ML-DD-RSH-CAM gives a missing sulfur atom (VS) in Ag48PbS23 in No. 38 (remark: further charges may be stable) a charge-state transition level (-1/0) referenced to the VBM of 1.39 eV.
ML-r2SCAN+rVV10 with HSE06 band edges predicts that a substitutional tantalum impurity at the uranium site (TaU) in K3Bi3US8 in No. 166 (remark: further charges may be stable) has a charge-state transition level (-1/0) referenced to the VBM of 1.94 eV.
ML-DFT-r2SCAN predicts that a substitutional aluminum impurity at the hafnium site (AlHf) in HfO2 in No. 136 (remark: further charges may be stable) has a charge-state transition level (-1/0) referenced to the VBM of 0.76 eV.
ML-DFT-HSE06 gives As vacancy in BaZn2(AsO4)2 in P21/c (remark: further charges may be stable) a charge-state transition level (-1/0) referenced to the VBM of 2.92 eV.
ML-DFT-HSE06 gives a substitutional chlorine impurity at the oxygen site (ClO) in PrTaO4 in No. 141 (remark: further charges may be stable; 4f levels left out) a charge-state transition level (-1/0) referenced to the VBM of 5.22 eV.
ML-DD-RSH-CAM predicts that a substitutional lithium impurity at the zinc site (LiZn) in CuZn2AlTe4 in No. 121 (remark: further charges may be stable) has a charge-state transition level (-1/0) referenced to the VBM of 0.07 eV.
ML-r2SCAN with HSE06 band edges predicts that a substitutional zinc impurity at the erbium site (ZnEr) in TbErAg2Se4 in No. 35 (remark: further charges may be stable; 4f levels left out) has a charge-state transition level (-1/0) referenced to the VBM of 0.00 eV.
ML-r2SCAN+rVV10 with HSE06 band edges gives a substitutional antimony impurity at the tin site (SbSn) in Ag2SnTeSe2 in No. 36 (remark: further charges may be stable) a charge-state transition level (-1/0) referenced to the VBM of 0.49 eV.
ML-DFT-HSE06 gives a substitutional lithium impurity at the strontium site (LiSr) in SrMo4O8(PO4)2 in No. 121 (remark: further charges may be stable) a charge-state transition level (-1/0) referenced to the VBM of 1.06 eV.
ML-DD-RSH-CAM gives a missing silver atom (VAg) in Ag2Zn(CO3)2 in No. 148 (remark: further charges may be stable) a charge-state transition level (-1/0) referenced to the VBM of 1.56 eV.
ML-r2SCAN with HSE06 band edges predicts that Al on Hf's site in HfSnSi2O7 in C2 (remark: further charges may be stable) has a charge-state transition level (-1/0) referenced to the VBM of 1.09 eV.
ML-DFT-HSE06 gives a germanium antisite on the tellurium site (GeTe) in ordered Ge0.5Si0.5TeSe in No. 5 (remark: further charges may be stable) a charge-state transition level (-1/0) referenced to the VBM of 1.01 eV.